# Output of a DFT surrogate (not simulated directly)

crystal, theory, remark, formation energy per atom (E_form) [eV/atom]
Sn0.52Al0.27Zr0.21O1.548N0.211 glass, ML-r2SCAN+rVV10, a learned potential made the glass, -2.34
(Lu2O3)0.217(MgO)0.392(Al2O3)0.182(SnO2)0.21 glass, ML-r2SCAN+rVV10, a learned potential made the glass, -3.04
(HfO2)0.759(TiO2)0.215(Ta2O5)0.026 glass, ML-r2SCAN+rVV10, a learned potential made the glass, -3.61
amorphous Sb69Y31 oxynitride with 66% N, ML-r2SCAN+rVV10, a learned potential made the glass, -1.14
(La2O3)0.743(Al2O3)0.162(TiO2)0.095 glass, ML-r2SCAN+rVV10, a learned potential made the glass, -3.63
(ZrO2)0.52(MgO)0.27(HfO2)0.21 glass, ML-r2SCAN+rVV10, a learned potential made the glass, -3.53
amorphous Nb78Ba22 oxide, ML-r2SCAN+rVV10, a learned potential made the glass, -2.99
Si47Sb29Te24 glass, ML-r2SCAN+rVV10, a learned potential made the glass, 0.13
amorphous W84Nb16 oxide, ML-r2SCAN+rVV10, a learned potential made the glass, -2.28
amorphous Hf33W26Zr25Mg16 oxide, ML-r2SCAN+rVV10, a learned potential made the glass, -3.12
WO0.545N1.636 glass, ML-r2SCAN+rVV10, a learned potential made the glass, -0.93
Si0.8W0.2O2.008N0.128 glass, ML-r2SCAN+rVV10, a learned potential made the glass, -2.64
amorphous In29Te71, ML-r2SCAN+rVV10, a learned potential made the glass, -0.20
amorphous Sn37In34Ta29 oxide, ML-r2SCAN+rVV10, a learned potential made the glass, -2.19
non-crystalline Co72Zr5B23, ML-r²SCAN, a learned potential made the glass, -0.04
(PbO)0.34(SiO2)0.3(WO3)0.23(MgO)0.13 glass, ML-r2SCAN+rVV10, a learned potential made the glass, -2.38
(Nb2O5)0.519(Lu2O3)0.333(TiO2)0.148 glass, ML-r2SCAN+rVV10, a learned potential made the glass, -3.20
Si62C33O5 glass (mass density 2.254 g cm⁻³), ML-r2SCAN+rVV10, a learned potential made the glass, 0.11
non-crystalline Fe57Ta16B27, ML-r²SCAN, a learned potential made the glass, -0.03
Ta25Ge30B8Te37 glass, ML-r2SCAN+rVV10, a learned potential made the glass, -0.12
(ZrO2)0.701(Ta2O5)0.188(Bi2O3)0.11 glass, ML-r2SCAN+rVV10, a learned potential made the glass, -3.14
non-crystalline Ni71Zr7P22, ML-r²SCAN, a learned potential made the glass, -0.44
amorphous Hf56Ti24Ta20 oxide, ML-r2SCAN+rVV10, a learned potential made the glass, -3.48
Co53Si35P12 glass, ML-r²SCAN, a learned potential made the glass, -0.25
amorphous Al45La41Ti7W7 oxide, ML-r2SCAN+rVV10, a learned potential made the glass, -3.40
(Al2O3)0.471(SiO2)0.471(BaO)0.059 glass, ML-r2SCAN+rVV10, a learned potential made the glass, -3.12
amorphous Ti57Nb28Ta15 oxide, ML-r2SCAN+rVV10, a learned potential made the glass, -3.12
amorphous Ga75Mo10La10Ta5 oxide, ML-r2SCAN+rVV10, a learned potential made the glass, -2.31
amorphous Ta52Hf42Ni6 oxide, ML-r2SCAN+rVV10, a learned potential made the glass, -3.26
amorphous W61Si29Ga10 oxide, ML-r2SCAN+rVV10, a learned potential made the glass, -2.37
B63C14N23 glass (mass density 2.375 g cm⁻³), ML-r2SCAN+rVV10, a learned potential made the glass, -0.24
(HfO2)0.723(Lu2O3)0.205(SiO2)0.072 glass, ML-r2SCAN+rVV10, a learned potential made the glass, -3.71